Machine-learning estimates, not calculations

| compound | theory | remark | work of separation [J/m²] |
|---|---|---|---|
| TiN (100) [Fm$\bar{3}$m] on a Th$_{2}$N$_{2}$Te (103) [I4/mmm] substrate | ML-r²SCAN+rVV10 | this method failed a lab check: work of separation | 1.06 |
| orthorhombic perovskite-structured LaInO$_{3}$ (010)–Sb (0001) interface | ML-r²SCAN+rVV10 | this method failed a lab check: a work of adhesion's change between two substrates | 1.16 |
| TiTc (100) [Pm$\bar{3}$m] on a CrSi$_{2}$ (10$\bar{1}$0) [P6$_{2}$22] substrate | ML-r²SCAN+rVV10 | this method failed a lab check: work of separation | 6.19 |
| BaO-terminated cubic perovskite-structured BaZrO$_{3}$ (001)–Ca (001) interface | ML-r²SCAN+rVV10 | this method failed a lab check: a work of adhesion's change between two substrates | 0.6 |